Formula & Space group & Theory & Stiffness coefficient c44 [GPa] \\
\hline
CaMnAg4Se2S2O16 & C2/c & ML-r²SCAN & 19.5 \\
Lu2Ir4GaAl & P4/mmm & ML-r²SCAN & 100.2 \\
BaMgAg2 & R-3m & ML-r²SCAN & 13.2 \\
Sr3Ag2Zn2As4 & P-3m1 & ML-r²SCAN & 28.7 \\
Ca8TaS2 & Immm & ML-r2SCAN+rVV10 & 16.8 \\
NbFeCoSn & F-43m & ML-r²SCAN & 111.6 \\
Ca3MgSn & Cmcm & ML-r²SCAN & 23.2 \\
Sr10Zn2Pt5O24 & P3m1 & ML-r²SCAN & 38.6 \\
Mn2Co3IrZn2 & P-4m2 & ML-r²SCAN & 130.8 \\
Ti2MnSi2PdPt & F-43m & ML-r²SCAN & 88.3 \\
Mo5Mg3 & C2/m & ML-r²SCAN & 72.2 \\
Ca3Ag3Zn8 & Immm & ML-r²SCAN & 29.6 \\
Hf2Pt3Zn & P4mm & ML-r²SCAN & 74.2 \\
MnCoSi4 & I4/m & ML-r²SCAN & 98.6 \\
LaCo4Bi12 & Im-3 & ML-r²SCAN & 29.2 \\
Ho2Pd3Ga & Cm & ML-r²SCAN & 32.8 \\